Rough figures, taken from calculations and perturbed at random

| compound | symmetry | case | functional | migration energy (E_m) for three-dimensional transport [eV] |
|---|---|---|---|---|
| AlAs | F-43m, cubic | interstitial Be diffusion, zinc-blende, doubly positive | approximate HSE06 hybrid DFT | 0.63 |
| Ir | Fm-3m, cubic | diffusion of Ir-site Nb via Ir vacancies, fcc | approximate r2SCAN meta-GGA | 2.76 |
| Ge | Fd-3m, cubic | interstitial Sb diffusion, diamond-cubic, singly positive | approximate HSE06 hybrid DFT | 0.53 |
| TiSi2 | Fddd | Zr migration by the vacancy mechanism, C54, on Ti's site, paired with a vacancy of Ti | approximate r2SCAN meta-GGA | 3.74 |
| Y3Al5O12 | Ia-3d, cubic | interstitial Ga diffusion, garnet, singly positive | approximate r2SCAN meta-GGA | 0.62 |